ML estimates for materials that may not exist (not calculations).

crystal	symmetry	functional	result
Ra2ScNbO6	Fm-3m	ML-r2SCAN	valence-band hole effective mass 2.27 m_e
RbTm2Cu3Se5	Cmcm	ML-r2SCAN	valence-band hole effective mass 0.76 m_e
Tl2Ra3OsO6	No. 12	ML-r2SCAN	valence-band hole effective mass 2.31 m_e
LiScCoSb	F-43m	ML-HSE06 with spin-orbit coupling where it matters, averaged at 300 K, over all directions	avg. m_h* at the HSE06 level 0.51 m_e
Ca3AsBr2Cl	No. 123	ML-r2SCAN+rVV10	valence-band hole effective mass 0.58 m_e
Na2Sr4Tb2ZnO9	P-1	ML-r2SCAN	valence-band hole effective mass 3.7 m_e
Cu2GeI4	P-421c	ML-r2SCAN+rVV10	valence-band hole effective mass 1.32 m_e
Ba4YMo3O12	Immm	ML-r2SCAN+U, averaged at 300 K	mean hole effective mass m_h* 3.21 m_e
SrIn2Se4	No. 66	ML-r2SCAN+rVV10	valence-band hole effective mass 0.83 m_e
CaSr5Te6	C2/m	ML-r2SCAN+rVV10	valence-band hole effective mass 0.63 m_e
LaSc3(AlO3)4	No. 155	ML-r2SCAN	valence-band hole effective mass 3.01 m_e
Y2SiO4(CO3)	P-1	ML-r2SCAN	valence-band hole effective mass 5.9 m_e
AuAl5Te8	No. 5	ML-r2SCAN+rVV10	valence-band hole effective mass 0.67 m_e
K2Rb6Sr3PbCl16	No. 55	ML-r2SCAN+rVV10	valence-band hole effective mass 10.1 m_e
C4H12NiN2O6S2	No. 14	ML-r2SCAN+rVV10	valence-band hole effective mass 9.1 m_e
Ba2LaPO6	No. 225	ML-r2SCAN	valence-band hole effective mass 2.18 m_e
SrPb2O6	No. 162	ML-r2SCAN	valence-band hole effective mass 5.7 m_e
C14H10O4Cu2	No. 2	ML-r2SCAN+rVV10	valence-band hole effective mass 6.9 m_e
CuSnSeO6	No. 1	ML-r2SCAN	valence-band hole effective mass 7.4 m_e
ZrPdO4	No. 88	ML-r2SCAN	valence-band hole effective mass 3.3 m_e
PbSnS2	P21/c	ML-r2SCAN+rVV10	valence-band hole effective mass 0.45 m_e
Bi5Ga3Br12	No. 167	ML-r2SCAN+rVV10	valence-band hole effective mass 7.4 m_e
Nb8Bi3SbO28	No. 14	ML-r2SCAN+rVV10	valence-band hole effective mass 4.5 m_e
Gd3SbO7	No. 63	ML-r2SCAN+rVV10, without spin-orbit coupling, averaged at 300 K, over all directions	mean hole effective mass m_h* 1.70 m_e
C6H4Cu2N4S2	No. 33	ML-r2SCAN+rVV10	valence-band hole effective mass 4.7 m_e
Ti3Bi4Te16O45	No. 1	ML-r2SCAN+rVV10	valence-band hole effective mass 6.7 m_e
K2SeS2	No. 36	ML-r2SCAN+rVV10	valence-band hole effective mass 2.39 m_e
C14H16N2O8Zn	No. 2	ML-r2SCAN+rVV10	valence-band hole effective mass 9.9 m_e
Mg8GeSi3O16	No. 115	ML-r2SCAN	valence-band hole effective mass 4.6 m_e
Mg2Sb2O7	Fd-3m	ML-r2SCAN+U	valence-band hole effective mass 3.22 m_e
Ca6IrPtO10	No. 78	ML-r2SCAN	valence-band hole effective mass 5.4 m_e
GaLaCuTe3	P2/m	ML-r2SCAN+rVV10	valence-band hole effective mass 0.65 m_e